Estimates, from a fitted model

# ML-estimated m_e* [m₀]
BiNi3GaO6, 0.73
Cd2Si, 0.15
IrMgY2O6, 4.8
BeCo2Se4, 1.2
Al0.13Cd0.87O, 0.21
B0.25As0.75, 0.39
Cd1.45In1.045Sc0.055Sn0.45O4, 0.20
Cd1.0925Hg0.0575In1.7Sn0.15O4, 0.21
Nd2ZnS4, 0.63
TaBr4 (tantalum(IV) bromide), 1.7
Gd0.2Y0.8N, 0.22
SbCl0.1I2.9, 0.9
AlAsS4, 1.1
MgIn4Se4S3, 0.18
CaNaP, 0.48
Ga0.38In1.62Se3, 0.16